Note: every value here is a machine-learned estimate of the named method's result; none was calculated or measured. Some random noise has been added.

The ML-estimated DFT (r2SCAN) prediction for the minimum segregation energy (interface minus semiconductor interior, at the most favourable site) of the dinickel silicide/germanium(110) interface with phosphorus on the Ge sublattice (remark: an idealized interface) is -1.5 eV.
Property: best-site segregation energy; system: one zinc atom in an interstitial position at the plane of contact between dititanium nitride and silicon(001) (remark: an idealized interface); ML-estimated DFT (r2SCAN) value: -2.11 eV.
With exchange and correlation described by ML-estimated DFT (r2SCAN), the segregation energy (dopant energy at the best interface site minus that inside the semiconductor) for an extra nitrogen atom between lattice sites sitting between the Sc3RuC4 film and the silicon(110) surface (remark: an idealized interface) is -3.3 eV.
Going by ML-estimated DFT (r2SCAN), the segregation energy per atom (most stable interface position minus a position inside the semiconductor) for the Sb_Ge substitutional defect in the interfacial region of rhodium germanide/germanium(001) (remark: an idealized interface) should be -1.1 eV.
As for substitutional arsenic on the Ge site placed at the HfSn-on-germanium(001) interface (remark: an idealized interface), the interfacial dopant segregation energy with ML-estimated DFT (r2SCAN) comes out at about -1.85 eV.
The bulk-to-interface transfer energy (dopant energy at the best interface site minus that in the semiconductor) obtained with ML-estimated DFT (r2SCAN) for interstitial tantalum at the interface that germanium(110) forms with molybdenum (remark: an idealized interface) is about -4.17 eV.
Method: ML-estimated DFT (r2SCAN); property: dopant segregation energy; structure: the indium-on-Ge substitution at the interface of zirconium disilicide on germanium(001) (remark: an idealized interface); value: -1.2 eV.
What does ML-estimated DFT (r2SCAN) give for the segregation energy per atom (most stable interface position minus a position inside the semiconductor) of the S_i defect located at the silicon(110)/TiIr boundary (remark: an idealized interface)? -1.5 eV.
For the Pt3Si/SiGe(001) interface with the Cr_i defect (remark: an idealized interface), the best-site segregation energy (interface minus semiconductor interior) expected from ML-estimated DFT (r2SCAN) is -2.02 eV.
Going by ML-estimated DFT (r2SCAN), the interface segregation energy (lowest-energy interface site minus semiconductor bulk site) for germanium occupying one Si site at the plane of contact between a-TaYO4 and silicon(001) (remark: an idealized interface; a learned potential made the glass) should be 0.0 eV.
For one palladium atom in an interstitial position at the interface between zirconium disilicide (C49) and silicon(110) (remark: an idealized interface), the segregation energy per atom (most stable interface position minus a position inside the semiconductor) expected from ML-estimated DFT (r2SCAN) is -1.91 eV.
The ML-estimated DFT (r2SCAN) data give the best-site segregation energy for an extra titanium atom between lattice sites at the plane of contact between rhodium silicide and SiGe(001) (remark: an idealized interface) as about -2.6 eV.
We report the ML-estimated DFT (r2SCAN) best-site segregation energy (interface minus semiconductor interior) for sulfur substituting for Ge at the Hf2Cu/germanium(001) interface (remark: an idealized interface) as -3.4 eV.
For substitutional germanium on the Si site at the interface of Rh3Se8 on silicon(001) (remark: an idealized interface), we find the ML-estimated DFT (r2SCAN) interface segregation energy (lowest-energy interface site minus semiconductor bulk site) to be -0.21 eV.
Checked the ML-estimated DFT (r2SCAN) segregation energy (negative when the best interface site is more stable than a site inside the semiconductor) for the cobalt aluminide/silicon(001) heterointerface hosting the Te_Si substitutional defect (remark: an idealized interface) and got -1.5 eV.
For reference, the ML-estimated DFT (r2SCAN) interfacial segregation energy (energy at the preferred interface site, taking the semiconductor interior as zero) for a single chlorine interstitial at the interface of a-Sc0.6La0.4O1.5 on silicon(001) (remark: an idealized interface; a learned potential made the glass) is -4.4 eV.
This section concerns interstitial iron at the interface between niobium nitride and germanium(110) (remark: an idealized interface), whose energy of segregation (dopant at the optimal interface site minus dopant in the semiconductor) in ML-estimated DFT (r2SCAN) is -2.72 eV.
